Values estimated by a neural network for possibly hypothetical materials (not simulated directly)

[ML-HSE06] Sr4Ca3Te8 in I4/mmm: predicted electronic band gap = 0.00 eV
[ML-HSE06] MgBe10C4N2 in P2: predicted electronic band gap = 2.39 eV
[ML-HSE06] In3TaO7 in P3m1: predicted electronic band gap = 3.37 eV
[ML-HSE06] Tl6Cl5 in C2/m: predicted electronic band gap = 0.08 eV
[ML-HSE06] LaScO2Se in P4mm: predicted electronic band gap = 3.61 eV
[ML-HSE06] LuInSe2 in R-3m: predicted electronic band gap = 0.97 eV
[ML-G0W0 with spin-orbit coupling] Ba2Ge2AsP3 in C2: predicted electronic band gap = 1.42 eV
[ML-HSE06] Sr3HgBr8 in Pbam: predicted electronic band gap = 3.07 eV
[ML-HSE06] Be2AlPN4 in I-4: predicted electronic band gap = 4.96 eV
[ML-HSE06] CeThS4 in P4/mmm: predicted electronic band gap = 1.51 eV
[ML-HSE06] Mg3V(AsO4)4 in P1: predicted electronic band gap = 3.01 eV
[ML-HSE06] Cs2KNaGa4H14 in R-3m: predicted electronic band gap = 4.96 eV